# Predictions of a model fitted to DFT for real and hypothetical materials (not calculations)

ML-r2SCAN meta-GGA run on HfZnSb4 (space group Cm, monoclinic) finished: predicted band gap E_g = 0.0 eV
ML-r2SCAN meta-GGA run on cubic double perovskite Ba2CaReO6(1 0 0) slab finished: surface energy per unit area = 1.1 J/m²
an ML model of a learned potential run on Si0.62Y0.32Li0.06O1.065N0.457 glass finished: density = 3.6 g/cc
ML-r2SCAN and r2SCAN+rVV10 run on BaMg3Cd4Sn3Te11 (space group Pmm2, orthorhombic) finished: optical permittivity ε_opt = 10
ML-r2SCAN meta-GGA run on Ba5NbAs3O12F6 (space group P-3), (0001) surface, from the bulk band edges finished: VBM depth below vacuum = 6.1 eV
ML-PBEsol with spin–orbit coupling run on MnTe2 (space group C2/m) finished: electrical resistivity at 300 K = 62 μΩ-cm
ML-r2SCAN meta-GGA run on Ba2Fe2SnAs (space group P-6m2, hexagonal) finished: predicted band gap E_g = 0.0 eV
an ML model of a dielectric-dependent hybrid with spin–orbit coupling run on junction between BaSnO3 and KTa0.25Nb0.75O3 (substrate: SrZrO3(001)) (remark: this method failed a lab check) finished: valence band offset ΔE_v (positive if lower in KTa0.25Nb0.75O3) = -0.6 eV
ML-r2SCAN meta-GGA run on Ga3Pt8 (space group C2/m, monoclinic), pair of Pt_Ga and Ga_Pt antisite defects, charge: 0 finished: energy required to interchange two atoms on nearby lattice sites = 0.8 eV
ML-HSE06 hybrid DFT run on Si0.89Sc0.11O1.538N0.271 glass (remark: a learned potential made the glass) finished: predicted band gap including tail states = 4.7 eV
ML-r2SCAN meta-GGA run on Zr3Ru3LaGe2 (space group P-62m, hexagonal) finished: predicted band gap E_g = 0.0 eV
ML-r2SCAN meta-GGA run on MgZn7Cu7Ir (space group P-3m1), (0001) surface finished: E_vac − E_F = 4.1 eV
ML-r2SCAN+rVV10 with HSE06 band edges run on orthorhombic perovskite NdScO3(101)/cubic Si(100) heterostructure (remark: 4f levels left out) finished: valence band offset ΔE_v (positive if lower in Si) = -3.3 eV
ML-r2SCAN+rVV10 run on Si40Se33S27 glass (remark: a learned potential made the glass) finished: modulus of elasticity in tension = 18 GPa
ML-r2SCAN meta-GGA run on Mn3Ni2PdPt3 (space group Cmm2) finished: compression modulus = 183 GPa
ML-RPBE run on Sc6NOF(2 0 -1) slab (space group C2/m, monoclinic) finished: energy of hydrogen adsorption with the revised Perdew–Burke–Ernzerhof (RPBE) functional = -1.0 eV
ML-r2SCAN with HSE06's shift run on (ZrO2)0.985(Ta2O5)0.015 glass (remark: a learned potential made the glass; this method failed a lab check) finished: predicted E_Tauc = 5.0 eV
ML-r2SCAN meta-GGA run on Sc2AsTe(0 1 0) slab (space group Pmmn, orthorhombic) finished: E_vac − E_F = 3.6 eV
ML-r2SCAN meta-GGA run on VK2NiB (space group P4/mmm, tetragonal) finished: compression modulus = 30 GPa
ML-r2SCAN with HSE06 band edges run on YZnAsO (space group P4/nmm, tetragonal), N(O) (remark: further charges may be stable) finished: E(0/−1) - E_VBM = 0.0 eV
ML-r2SCAN+rVV10 run on Cs2Rb4HfTi2Te15 (space group P1) finished: mean κ_lat at 300 K with no phonon–isotope scattering (r2SCAN phonon BTE) = 0.24 W m-1 K-1
ML-r2SCAN+rVV10 run on Si0.73Hf0.16Zr0.06Y0.05O1.029N0.631 glass (remark: a learned potential made the glass) finished: density = 4.1 g/cc
ML-r2SCAN, from the Fermi surface run on LaSn2 (space group Fd-3m, cubic) finished: average plasma frequency ω_p = 4.8 eV
ML-r2SCAN+U+rVV10 run on Cs4KMn3CoCl13 (space group P-1) finished: electron band mass = 28 m_e